Rough figures, taken from calculations and perturbed at random

approximate r2SCAN gives interstitially diffusing Ni with charge 0 in 4H-SiC a migration energy (within the (0 0 1) plane) of 1.53 eV. approximate r2SCAN gives diffusing Cr interstitials [+3] in La2O3 [P-3m1] (hexagonal, unpaired electrons: 3) (remark: The lowest form's or the saddle's largest moves, in the smaller cell and then in HSE06, add up to over 0.8 Å, so HSE06's value is less sure) a migration barrier (within the (0 0 1) plane) of 0.83 eV.